crystal	space group	system	method	κ_lat without phonon-isotope scattering [W m⁻¹ K⁻¹]
Li2Mg3Bi3Mo2O13	P1	for T = 300 K	ML-r2SCAN+rVV10	2.5